Rough figures, taken from calculations and perturbed at random

approximate HSE06 hybrid DFT gives Lu on Hf's site next to N on O's site in monoclinic HfO2 in P21/c a pairing energy (energy released on pairing) for Lu_Hf′ + N_O′ ⇌ (Lu_Hf–N_O)′′ of -0.3 eV.
approximate HSE06 hybrid DFT gives the germanium–titanium complex (Ge_Si–Ti_Si) in β-silicon nitride a pairing energy (energy released on pairing) for p-type limit, EF = Ev of 0.14 eV.